A fitted model's guesses for known or invented materials

[ML-HSE06 + SOC] In0.875Ga0.125As/In0.1875Ga0.8125Sb interface on a (001) GaSb substrate (remark: this method failed a lab check): electron barrier from the first layer into the second = 0.8 eV
[ML-HSE06 + SOC] GaP0.5Sb0.5/In0.5625Al0.4375P on InP(001) (remark: this method failed a lab check): electron barrier from the first layer into the second = 0.0 eV
[ML-HSE06 + SOC] Al0.9375Ga0.0625Sb/CdS0.875Se0.125 interface on a (110) GaSb substrate (remark: this method failed a lab check): electron barrier from the first layer into the second = -1.3 eV
[ML-HSE06 + SOC] In0.875Al0.125As/In0.6875Al0.3125As on InP(001) (remark: this method failed a lab check): electron barrier from the first layer into the second = 0.3 eV
[ML-HSE06 + SOC] Si0.0625Ge0.9375/germanium interface on a (001) Si0.375Ge0.625 substrate (remark: this method failed a lab check): electron barrier from the first layer into the second = 0.0 eV
[ML-HSE06 + SOC] In0.5625Al0.4375Sb/AlSb on AlAs0.25Sb0.75(110) (remark: this method failed a lab check): electron barrier from the first layer into the second = 0.2 eV
[ML-HSE06 + SOC] GaSb/In0.625Al0.375P0.375Sb0.625 on GaSb(110) (remark: this method failed a lab check): electron barrier from the first layer into the second = 0.0 eV
[ML-HSE06 + SOC] aluminum phosphide/AlAs0.5Sb0.5 interface on a (001) GaAs substrate (remark: this method failed a lab check): electron barrier from the first layer into the second = 0.4 eV
[ML-HSE06 + SOC] CdS0.9375Te0.0625/In0.875Al0.125Sb interface on a (001) CdTe substrate (remark: this method failed a lab check): electron barrier from the first layer into the second = 0.4 eV
[ML-HSE06 + SOC] ZnSe0.9375Te0.0625/In0.375Ga0.625P interface on a (110) Ge substrate (remark: this method failed a lab check): electron barrier from the first layer into the second = 0.1 eV
[ML-HSE06 + SOC] In0.25Al0.5625Ga0.1875As/zinc sulfide interface on a (001) GaAs substrate (remark: this method failed a lab check): electron barrier from the first layer into the second = -0.2 eV
[ML-HSE06 + SOC] aluminum arsenide/Al0.6875Ga0.3125As0.9375P0.0625 interface on a (110) Si substrate (remark: this method failed a lab check): electron barrier from the first layer into the second = 0.1 eV
[ML-HSE06 + SOC] aluminum/Si0.375Ge0.625 interface on a (001) GaAs substrate (remark: this method failed a lab check): electron barrier from the first layer into the second = 0.2 eV
[ML-HSE06 + SOC] In0.8125Al0.1875As0.8125Sb0.1875/Al0.4375Ga0.5625As0.3125Sb0.6875 interface on a (001) GaSb substrate (remark: this method failed a lab check): electron barrier from the first layer into the second = 0.7 eV
[ML-HSE06 + SOC] Al0.875Ga0.125As/GaAs0.875P0.125 interface on a (001) InP substrate (remark: this method failed a lab check): electron barrier from the first layer into the second = -0.3 eV
[ML-HSE06 + SOC] indium phosphide/Al0.9375Ga0.0625Sb interface on a (001) In0.75Al0.25As substrate (remark: this method failed a lab check): electron barrier from the first layer into the second = 0.8 eV
[ML-HSE06 + SOC] In0.25Ga0.75As0.6875Sb0.3125/GaAs0.5625Sb0.4375 interface on a (001) Ge0.9Sn0.1 substrate (remark: this method failed a lab check): electron barrier from the first layer into the second = 0.2 eV
[ML-HSE06 + SOC] In0.25Ga0.75Sb/indium arsenide interface on a (001) InP substrate (remark: this method failed a lab check): electron barrier from the first layer into the second = -0.9 eV
[ML-HSE06 + SOC] In0.0625Al0.6875Ga0.25As0.1875Sb0.8125/In0.5625Al0.4375As0.5Sb0.5 interface on a (001) GaSb substrate (remark: this method failed a lab check): electron barrier from the first layer into the second = -0.5 eV
[ML-HSE06 + SOC] In0.5Ga0.5P/In0.3125Al0.6875As0.9375P0.0625 interface on a (001) In0.875Ga0.125P substrate (remark: this method failed a lab check): electron barrier from the first layer into the second = 0.3 eV
[ML-HSE06 + SOC] Al0.125Ga0.875As0.75Sb0.25/Al0.125Ga0.875As0.5625Sb0.4375 interface on a (001) Ge substrate (remark: this method failed a lab check): electron barrier from the first layer into the second = 0.1 eV
[ML-HSE06 + SOC] In0.4375Ga0.5625As0.6875P0.3125/germanium interface on a (001) GaAs substrate (remark: this method failed a lab check): electron barrier from the first layer into the second = 0.1 eV
[ML-HSE06 + SOC] In0.25Ga0.75As/AlAs0.8125P0.0625Sb0.125 on GaAs(001) (remark: this method failed a lab check): electron barrier from the first layer into the second = 0.3 eV
[ML-HSE06 + SOC] In0.3125Ga0.6875N/In0.0625Al0.6875Ga0.25N interface on a (10−10) AlN substrate (remark: this method failed a lab check): electron barrier from the first layer into the second = 1.4 eV
[ML-HSE06 + SOC] Si0.5625Ge0.4375/Al0.0625Ga0.9375P interface on a (001) GaP substrate (remark: this method failed a lab check): electron barrier from the first layer into the second = 0.3 eV
[ML-HSE06 + SOC] Zn0.8125Mg0.1875Se/aluminum arsenide interface on a (110) GaAs substrate (remark: this method failed a lab check): electron barrier from the first layer into the second = 0.1 eV
[ML-HSE06 + SOC] Si0.125Ge0.8125Sn0.0625/Si0.09375Ge0.90625 interface on a (001) Si substrate (remark: this method failed a lab check): electron barrier from the first layer into the second = 0.1 eV
[ML-HSE06 + SOC] indium phosphide/Al0.875Ga0.125Sb interface on a (001) GaP0.0625Sb0.9375 substrate (remark: this method failed a lab check): electron barrier from the first layer into the second = 0.9 eV
[ML-HSE06 + SOC] AlAs0.3125P0.6875/InAs0.125P0.875 on InAs0.625P0.375(110) (remark: this method failed a lab check): electron barrier from the first layer into the second = -0.2 eV
[ML-HSE06 + SOC] In0.25Al0.75As0.75Sb0.25/germanium interface on a (110) GaAs substrate (remark: this method failed a lab check): electron barrier from the first layer into the second = 0.1 eV
[ML-HSE06 + SOC] MgS0.4375Te0.5625/Al0.125Ga0.875Sb interface on a (001) ZnTe substrate (remark: this method failed a lab check): electron barrier from the first layer into the second = -0.4 eV
[ML-HSE06 + SOC] zinc oxide/Al0.375Ga0.625N interface on a (0001) AlN substrate (remark: this method failed a lab check): electron barrier from the first layer into the second = 0.9 eV